Within ML-HSE06, PbNi(SeO₃)₂ [Cmc2₁] is found to have an estimated band gap of 4.56 eV.
Mg₃Zn₈Cd₆Te₁₁Se₆ [P1] was studied in ML-HSE06, where its estimated band gap equals 1.98 eV.
Cu₂Sb₃As₃Rh [P3̄m1] was studied in ML-HSE06, where its estimated band gap equals 0.00 eV.
Within ML-HSE06, Sr2WO5 [P1] is found to have an estimated band gap of 4.39 eV.
Within ML-HSE06, InGe₁₆Si₆O₄₄(PO₄) [P1] is found to have an estimated band gap of 5.23 eV.
Within ML-HSE06, LaMgIn₄O₈ [R3m] is found to have an estimated band gap of 0.00 eV.
Within ML-HSE06, Rb₆BaCr₅O₁₆ [P3] is found to have an estimated band gap of 2.89 eV.
Ca₄NiO₅ [I4] was studied in ML-HSE06, where its estimated band gap equals 4.83 eV.
Within ML-HSE06, NaAlSiO₄ [Pnma] is found to have an estimated band gap of 6.80 eV.
RuHf₁₅O₃₂ [C2] was studied in ML-HSE06, where its estimated band gap equals 2.60 eV.
MgInGaS₄ [I4̄] was studied in ML-GW (G₀W₀@r²SCAN), where its estimated band gap equals 3.98 eV.
BiHfScO₄S [P2₁/c] was studied in ML-HSE06, where its estimated band gap equals 2.67 eV.
C₁₂H₁₈N₂O₂ [P2₁/c] was studied in ML-HSE06, where its estimated band gap equals 4.94 eV.
Within ML-HSE06, Sr₂BeSb₂ [I4̄2d] is found to have an estimated band gap of 0.82 eV.
BaO₃ [P4̄2₁m] was studied in ML-HSE06, where its estimated band gap equals 4.30 eV.
Within ML-HSE06, H₁₈C₁₇Br₂N₈O₅ [P1̄] is found to have an estimated band gap of 3.22 eV.
Within ML-HSE06, Tm13CdIn [P-1] (remark: 4f levels left out) is found to have an estimated band gap of 0.00 eV.
BiPaO₄ [Pnna] was studied in ML-DD-r²SCANH with spin-orbit coupling, where its estimated band gap equals 4.68 eV.
Mg₅Se₈ [P4₃2₁2] was studied in ML-HSE06, where its estimated band gap equals 2.20 eV.
Within ML-HSE06, Cs2Ge2Te3Se5 [P-1] is found to have an estimated band gap of 1.66 eV.
Be₈BCl₃F₁₆ [P2] was studied in ML-HSE06, where its estimated band gap equals 6.65 eV.
Within ML-GW (G₀W₀@HSE06), LaY2O4Br [P4/mmm] is found to have an estimated band gap of 6.08 eV.
Within ML-HSE06, Pd2SbS3 [P3m1] is found to have an estimated band gap of 0.00 eV.
CaLaCrAsO₆ [Pc] was studied in ML-HSE06, where its estimated band gap equals 2.91 eV.